Estimates, from a fitted model

Columns: ML-estimated enthalpy of formation [eV per atom]; ML-estimated bulk modulus [gigapascals]; ML-estimated highest Γ-point phonon frequency [cm⁻¹]
Cs<sub>2</sub>AsH<sub>5</sub>S<sub>6</sub>: -0.54, 10.4, 1952
Li<sub>2</sub>Sc: 0.02, 23.7, 327
Sc<sub>2</sub>Te<sub>3</sub>O<sub>12</sub>: -1.9, 126, 850
Ru<sub>2</sub>Zr<sub>2</sub>Lu<sub>2</sub>O<sub>11</sub>: -2.8, 175, 759
Ge3P4 [C2/m]: -0.08, 45.3, 407
Pr2WS6 [P2/c]: -1.6, 67, 425
Sb2TiGa: -0.41, 74, 259
TbNaO<sub>2</sub>: -3.1, 95, 484
KTa<sub>0.44</sub>Nb<sub>0.56</sub>O<sub>3</sub>: -2.9, 165, 635
Zr<sub>8</sub>Nd<sub>3</sub>: -0.04, 66, 176
VN<sub>6</sub>: 0.44, 16.1, 2096
Ba<sub>0.04</sub>Eu<sub>0.96</sub>O: -3.1, 107, 237
RuFeGdO<sub>5</sub>: -2.2, 157, 729
cerium monocarbide: -0.47, 88, 655
Nd2Sn2Te7: -0.9, 40.3, 175
SbBrO: -1.1, 25.0, 554
SnCu<sub>8</sub>Te<sub>6</sub> [F-43m]: -0.18, 53, 209
Se0.8Te0.2: -0.01, 17.2, 228
Si<sub>0.06</sub>Ge<sub>0.94</sub>: -0.03, 76, 389
stannic chloride: -1.1, 8.1, 402
Mn<sub>3</sub>Co: -0.13, 123, 295
EuSeO<sub>3</sub> [Pnma]: -2.2, 81, 714
ZnRu: -0.07, 186, 229
CoH<sub>6</sub>SO<sub>7</sub>: -1.2, 38.3, 3475